Estimates from a network trained on simulations for known or invented materials (not calculations)

Formula  Space group  Functional  WF [eV]
orthorhombic Sc2B3C(001) surface  Imm2  ML-r2SCAN  3.0
orthorhombic Ti3TaN2(201) surface  Cmcm  ML-r2SCAN  3.9
tetragonal LiSrB2(001) surface  P4/mmm  ML-r2SCAN+rVV10  3.2
cubic CaRhAs(110) surface  P2_13  ML-r2SCAN  2.9
triclinic Fe3Ga4Si(001) surface  P-1  ML-r2SCAN  4.4
tetragonal Mg2Zn3(310) surface  P4/m  ML-r2SCAN  3.9
rhombohedral Gd4GaSe3(01-18) surface  R-3m  ML-r2SCAN  3.1
tetragonal GdHfGe(101) surface  P4/nmm  ML-r2SCAN  3.5